These calculated values have been blurred a little, so none is exact

We ran approximate HSE06 on a complex of Mg substituting for Hf and a Si atom occupying a Hf site in ferroelectric orthorhombic HfO2 (remark: some electrons of Mg_Hf–Si_Hf(-4) may be the host's own; Mg_Hf–Si_Hf(-4) may not be converged) and found that its binding energy (positive if they attract) (Mg_Hf(-2) + Si_Hf(-2) → Mg_Hf–Si_Hf(-4)) is -0.06 eV.